| Crystal | Space group | Method | Vibrational Helmholtz free energy at 298 K [meV per atom] |
|---|---|---|---|
| CdNiF₄ | Cmmm, No. 65 | ML-r2SCAN+U | 9 |
| SiCO₃ | C2/m, No. 12 | ML-r2SCAN+rVV10 | 96 |
| Y2Si7O2 | R-3m | ML-r²SCAN | 29 |
| Ba₃Al₂N₄ | Pnna, No. 52 | ML-r²SCAN | 19 |
| VO₂ | I4₁/a, No. 88 | ML-r²SCAN | 55 |
| Zr₃Fe₃Si | Fd3̄m, No. 227 | ML-r²SCAN | -7 |
| AgGe2SiP4 | Fmm2 | ML-r2SCAN+rVV10 | 3 |
| Ti10Sn2Ge3Pt15 | P-42m | ML-r²SCAN | -30 |
| MnAgScSe₃ | Cmcm, No. 63 | ML-r²SCAN | -45 |
| LiN3 | Imm2 | ML-r²SCAN | 78 |
| Ag₅(PO₄)Te | P4/nmm, No. 129 | ML-r²SCAN | -9 |
| ZnTa₂O₆ | Pnma, No. 62 | ML-r²SCAN | 39 |
| Cd4AlPTe4 | I4/m | ML-r2SCAN+rVV10 | -52 |
| K₅NpFeRuN₆O₄ | C2/m, No. 12 | ML-r²SCAN | 22 |
| Sr₈HfZr₂Sn₁₃O₄₀ | P3̄1m, No. 162 | ML-r²SCAN | 32 |
| PbTeO4 | C2/c | ML-r2SCAN+U | 27 |
| Lu₂Pb₂O₇ | Fd3̄m, No. 227 | ML-r²SCAN | 18 |
| Hg₂Sn₂SbAs₃ | P2₁/m, No. 11 | ML-r2SCAN+rVV10 | -64 |
| Ba2B2S5 | P21/c | ML-r²SCAN | 5 |
| Li₄HfTaIr₆ | P6/mmm, No. 191 | ML-r²SCAN | -10 |
| BaY2SeO5 | P4/mbm | ML-r²SCAN | 16 |
| BiLaS₃ | Pnma, No. 62 | ML-r2SCAN+rVV10 | -29 |
| Ba₂N | R3̄m, No. 166 | ML-r2SCAN+rVV10 | -49 |
| Ce6Lu9In5O5 | Pmn21 | ML-r²SCAN | -40 |
| CuSnTeO₆ | C2/c, No. 15 | ML-r²SCAN | 45 |
| C₁₄H₁₄FeCl₂O₈ | P1̄, No. 2 | ML-r2SCAN+rVV10 | 176 |
| C16H13N3O4 | P-1 | ML-r²SCAN | 188 |
| Li₇TaO₆ | R3, No. 146 | ML-r²SCAN | 60 |
| C₁₄H₁₄CoN₂S₈ | P1̄, No. 2 | ML-r2SCAN+rVV10 | 160 |
| HfOTe | P4/nmm, No. 129 | ML-r2SCAN+rVV10 | -5 |
| Sc₃SbTe₂ | R3̄m, No. 166 | ML-r²SCAN | -33 |
| Ca₃In₂Si₃O₁₂ | Ia3̄d, No. 230 | ML-r²SCAN | 58 |